crystal	space group	case	method	C_V/V [MJ/(m³ K)]
AlGaO5Sr2	Ima2, #46	evaluated at temperature T = 300 K	ML-DFT-r2SCAN	2.5
Ag2ZnSiTe4	I-4	at 300 K	ML-r2SCAN+rVV10	1.3